Values estimated by a neural network for real and hypothetical materials (not calculations).

ML-HSE06 run on rhombohedral Pt15Sn14S18 (#146) finished: predicted band gap = 0.46 eV
ML-HSE06 run on monoclinic C7H6ClN5Zn (#14) finished: predicted band gap = 4.96 eV
ML-HSE06 run on MgHgTe2 (Pmn21) finished: predicted band gap = 1.34 eV
ML-HSE06 run on orthorhombic Ni2Ge3O8 (#64) finished: predicted band gap = 3.91 eV
ML-HSE06 run on rhombohedral SrTl2Se2 (#166) finished: predicted band gap = 1.64 eV
ML-HSE06 run on orthorhombic Rb3TaO4 (#62) finished: predicted band gap = 5.14 eV
ML-HSE06 run on monoclinic C14H12IClMg2O4 (#4) finished: predicted band gap = 4.33 eV
ML-HSE06 run on monoclinic CsPb3Br7 (#12) finished: predicted band gap = 3.44 eV
ML-HSE06 run on monoclinic Li3PoO3(OH) (#11) finished: predicted band gap = 4.79 eV
ML-HSEsol run on orthorhombic InSb3S6 (#36) finished: predicted band gap = 2.03 eV
ML-HSEsol run on trigonal Rb16K7AgBi8Cl48 (#164) finished: predicted band gap = 4.02 eV
ML-DD-RSH-CAM with spin-orbit coupling run on MnTaTe (F-43m) finished: predicted band gap = 0.79 eV
ML-HSE06 run on orthorhombic Li5VS4Br2 (#38) finished: predicted band gap = 2.38 eV
ML-HSE06 run on monoclinic Ba2CuMgSm2F14 (#15) (remark: 4f levels left out) finished: predicted band gap = 5.33 eV
ML-HSE06 run on hexagonal LiTa2PTe2 (#194) finished: predicted band gap = 0.00 eV
ML-HSE06 run on orthorhombic Zr3N2S3 (#63) finished: predicted band gap = 2.15 eV
ML-HSE06 run on monoclinic Ge2TeS3 (#12) finished: predicted band gap = 1.02 eV
ML-HSE06 run on cubic AlTlF6 (#225) finished: predicted band gap = 5.24 eV
ML-G0W0 with spin-orbit coupling run on Y2MgTe4 (R-3m) finished: predicted band gap = 2.07 eV
ML-HSE06 run on orthorhombic Ba3Ag2O5 (#63) finished: predicted band gap = 1.31 eV
ML-HSE06 run on BaNiTiO(PO4)2 (P31m) finished: predicted band gap = 4.08 eV
ML-HSE06 run on cubic NbNS (#198) finished: predicted band gap = 1.90 eV
ML-G0W0 with spin-orbit coupling run on Ba4Al2Te2Se5 (P4/mbm) finished: predicted band gap = 3.56 eV
ML-HSE06 run on In7Th2P7 (Fm-3m) finished: predicted band gap = 0.00 eV
ML-HSE06 run on tetragonal K2AgAs (#139) finished: predicted band gap = 1.76 eV
ML-HSE06 run on triclinic Li2HfTiMn2O7 (#2) finished: predicted band gap = 3.03 eV
ML-HSEsol run on Cs12Hg12GaSc11Se36 (Cm) finished: predicted band gap = 2.11 eV
ML-HSE06 run on orthorhombic AgMgInS3 (#20) finished: predicted band gap = 2.28 eV
ML-HSE06 run on monoclinic NaCu3MnTeO6 (#5) finished: predicted band gap = 2.32 eV
ML-HSE06 run on monoclinic SrAs2F9 (#15) finished: predicted band gap = 6.57 eV
ML-HSE06 run on orthorhombic Sr2MgSnTe4 (#42) finished: predicted band gap = 1.22 eV
ML-HSE06 run on tetragonal TiBiTe (#129) finished: predicted band gap = 0.00 eV